Crystal	Theory	Remark	Hole barrier from the first layer into the second [eV]
GaAs/Al0.5625Ga0.4375P on Al0.625Ga0.375P(001)	ML-HSE06 + SOC	this method failed a lab check	1.06